Estimates, from a fitted model

For each compound: ML-estimated static permittivity; ML-estimated band-gap energy [electron-volts]; ML-estimated formation enthalpy [eV/atom]; ML-estimated Debye θ [kelvin]
BaH$_4$N$_2$ | 8.6, 3.70, -0.55, 270
Mg$_2$Ga$_4$SnSe$_9$ | 11.1, 2.45, -0.88, 220
K$_3$Sb$_{0.75}$P$_{0.25}$In$_{0.059}$O$_{4.089}$ | 8.3, 3.78, -2.04, 310
Sr$_2$Ga$_2$SiH$_2$O$_8$ | 8.9, 5.13, -2.57, 420
ReBr$_4$ | 5.6, 1.26, -0.47, 120
Pnma LaScSe$_3$ | 22.8, 1.39, -2.10, 260
Mg$_{0.99}$Cu$_{0.01}$O | 9.5, 5.46, -3.08, 930
Pnma CdC$_5$H$_4$N$_3$O | 4.54, 3.49, -0.07, 250
Ca4CeFe3O10 | 20.4, 2.36, -2.77, 470
C2/m Sr$_2$NbBiO$_6$ | 68, 2.86, -2.69, 350
SrLiAlO$_3$ | 10.0, 6.48, -3.13, 520
Imma Zn$_{0.38}$Eu$_{0.62}$HfO$_3$ | 19.9, 2.64, -3.45, 400
P2$_1$/c BaNdScO$_4$ | 21.8, 4.93, -3.66, 420
Ba$_2$B$_3$P$_7$O$_{24}$ | 6.0, 7.86, -2.74, 460
Sr5Ta3.02Nb0.98O15 | 33.6, 4.16, -3.30, 400
TmTaTiBi$_2$O$_9$ | 94, 3.24, -2.66, 360
Nb$_2$Ta$_2$Ni$_5$O$_{15}$ | 17.7, 2.74, -2.27, 480
Tb$_2$Mn$_4$O$_{11}$ | 17.4, 1.36, -2.58, 520
Ru0.8Ti0.2O2 | 26.8, 0.52, -1.52, 560
SbAsS4 | 32.4, 1.97, -0.19, 210
MnV$_3$Ga$_2$H$_4$BrO$_{14}$ | 9.0, 2.18, -1.93, 410
LiBi$_3$(IO$_2$)$_2$ | 35.4, 2.41, -1.28, 180
GdDyO$_3$ | 21.4, 5.62, -3.84, 400
Li$_8$Ta$_6$O$_{19}$ | 34.7, 4.56, -2.89, 490